Machine-learning estimates, not calculations

4H-silicon carbide (P6_3mc), O_Si–B_Si center
functional: estimated HSE06
remark: shallow levels aren't counted
(+1/0) thermodynamic transition level above the valence band edge: 1.2 eV

wurtzite GaN (P63mc), Si on Ga's site next to a vacancy of N
functional: estimated HSE06
remark: shallow levels aren't counted
(+1/0) thermodynamic transition level above the valence band edge: 2.63 eV

low quartz (silicon dioxide), P_Si–Lu_Si center
functional: ML-HSE06
association energy (isolated defects minus complex) for Lu_Si^-1 + P_Si^+1 -> (Lu_Si–P_Si)^0: 1.57 eV

α-aluminium oxide (R-3c), H_i–S_O center
functional: surrogate HSE06
remark: shallow levels aren't counted
(+1/-1) thermodynamic transition level above the valence band edge: 5.75 eV